Estimates, from a fitted model

Columns: ML-estimated enthalpy of formation [eV per atom]; ML-estimated rigidity [GPa]; ML-estimated coefficient of thermal conductivity [W/(m K)]; ML-estimated volume per atom V₀ [Å³]; ML-estimated modulus of compression [GPa]
Sm$_6$C$_2$O$_{11}$: -3.29 51 2.15 13.87 131
Dy$_6$FeNiO$_{11}$: -3.33 68 2.58 12.93 165
YBeFeO$_4$ (R$\bar{3}$m): -2.88 74 6.8 10.95 169
IrRh$_5$: 0.00 163 135 13.80 282
Cu$_{12}$In$_4$S$_{13}$: -0.48 23.0 1.46 18.36 68
Al$_4$Ta (Imma): -0.25 89 28.1 16.16 125
Ba$_2$Zr$_6$CCl$_{17}$: -2.19 15.0 1.02 25.4 29.9
Co$_{0.85}$Zr$_{0.15}$As$_{2.92}$: -0.31 85 4.63 17.08 122